Machine-learning estimates, not calculations

{"formula": "hexagonal La2O3", "sg": "P-3m1", "case": "complex of antisite oxygen on the lanthanum sublattice and an interstitial carbon atom", "xc": "ML-hybrid DFT (HSE06)", "binding energy (positive if they attract) (O_La(-1) + C_i(+2) → O_La–C_i(+1)) [eV]": 4.02}
{"formula": "zinc blende ZnTe", "case": "complex of gallium incorporated on the zinc sublattice and the zinc self-interstitial", "xc": "ML-predicted hybrid DFT (HSE06)", "binding energy (positive if they attract) (Ga_Zn(+1) + Zn_i(+2) → Ga_Zn–Zn_i(+3)) [eV]": -0.58}
{"formula": "diamond (C)", "case": "complex of an interstitial chlorine atom and an interstitial copper atom", "xc": "ML-estimated hybrid DFT (HSE06)", "binding energy (positive if they attract) (Cl_i(+1) + Cu_i(+1) → Cl_i–Cu_i(+2)) [eV]": -0.32}
{"formula": "ZnGaInO4", "sg": "P2/m", "case": "complex of scandium incorporated on the gallium sublattice and zirconium incorporated on the indium sublattice, an ordered alloy", "xc": "surrogate hybrid DFT (HSE06)", "binding energy (positive if they attract) (between neutral defects) [eV]": 0.11}
{"formula": "theta-Al2O3", "case": "complex of nickel incorporated on the aluminum sublattice and an interstitial nickel atom", "xc": "surrogate hybrid DFT (HSE06)", "binding energy (positive if they attract) (Ni_Al(-2) + Ni_i(0) → Ni_Al–Ni_i(-2)) [eV]": 0.88}
{"formula": "tetragonal rutile SnO2", "case": "complex of iron incorporated on the tin sublattice and tellurium incorporated on the oxygen sublattice", "xc": "ML-hybrid DFT (HSE06)", "binding energy (positive if they attract) (Fe_Sn(+2) + Te_O(+4) → Fe_Sn–Te_O(+6)) [eV]": 0.41}
{"formula": "wurtzite ZnO", "case": "complex of gallium incorporated on the oxygen sublattice and antimony incorporated on the zinc sublattice", "xc": "ML-estimated hybrid DFT (HSE06)", "binding energy (positive if they attract) (between neutral defects) [eV]": 3.11}
{"formula": "wurtzite GaN", "case": "complex of aluminum incorporated on the gallium sublattice and yttrium incorporated on the gallium sublattice", "xc": "surrogate hybrid DFT (HSE06)", "binding energy (positive if they attract) (between neutral defects) [eV]": 0.03}